Estimates for ideal, clean interfaces

P$\bar{3}$m1 PtSe$_2$(0001)/R$\bar{3}$m Ca$_2$AsI(10$\bar{1}$1) interface | ML-predicted r²SCAN+rVV10 (remark: this method failed a lab check: work of separation) | work of separation: 0.38 J/m^2